Estimated by a model fitted to DFT

| crystal | method | remark | result |
|---|---|---|---|
| Pnma Pt2Ge3(001) on Pmc21 InGaN2(010) [wurtzite (10-10)] | ML-estimated r2SCAN+rVV10 | this method failed a lab check: work of separation | ideal work of separation (W<sub>sep</sub>) 2.78 J/m² |
| orthorhombic Co<sub>2</sub>Si(100)/cubic Nb(110) junction | ML-estimated r2SCAN+rVV10 | - | ideal work of separation (W<sub>sep</sub>) 5.13 J/m² |
| Hf-terminated SrHfO<sub>3</sub>(010)/Zn(0001) interface | ML-estimated r2SCAN+rVV10 | this method failed a lab check: a work of adhesion's change between two substrates | separation work 0.77 J/m² |
| tetragonal Nb<sub>3</sub>Si(110)/cubic LuIr<sub>2</sub>(110) junction | ML-estimated r2SCAN+rVV10 | - | ideal work of separation (W<sub>sep</sub>) 5.61 J/m² |
| cubic YbPd(111)/orthorhombic RuGa<sub>2</sub>(001) junction | ML-estimated r2SCAN+rVV10 | this method failed a lab check: work of separation | ideal work of separation (W<sub>sep</sub>) 3.12 J/m² |
| monoclinic Ta<sub>2</sub>Se<sub>3</sub>(10-1)/trigonal Pr<sub>2</sub>O<sub>2</sub>S(0001) junction | ML-estimated r2SCAN+rVV10 | this method failed a lab check: work of separation | ideal work of separation (W<sub>sep</sub>) 0.55 J/m² |
| tetragonal NbTe<sub>4</sub>(100)/hexagonal Pd<sub>2</sub>Ge(10-10) junction | ML-estimated r2SCAN+rVV10 | - | ideal work of separation (W<sub>sep</sub>) 1.44 J/m² |
| I-4 Zr3Te(110) on Pm-3m Ni3Si(110) | ML-estimated r2SCAN+rVV10 | - | ideal work of separation (W<sub>sep</sub>) 4.98 J/m² |
| hexagonal BeO(10-10)/rhombohedral RbErO<sub>2</sub>(0001) junction | ML-estimated r2SCAN+rVV10 | - | ideal work of separation (W<sub>sep</sub>) 0.19 J/m² |
| P63/mmc Ta3AlC2(0001) on Pm-3m VIr3(111) | ML-estimated r2SCAN+rVV10 | - | ideal work of separation (W<sub>sep</sub>) 5.98 J/m² |
| Y<sub>2</sub>SiO<sub>5</sub>(001)/Au(001) interface | ML-estimated r2SCAN+rVV10 | this method failed a lab check: a work of adhesion's change between two substrates | separation work 0.9 J/m² |
| TaN(10-10) (P-62m)/orthorhombic Li<sub>2</sub>PdO<sub>2</sub>(011) junction | ML-estimated r2SCAN+rVV10 | this method failed a lab check: work of separation | ideal work of separation (W<sub>sep</sub>) 3.14 J/m² |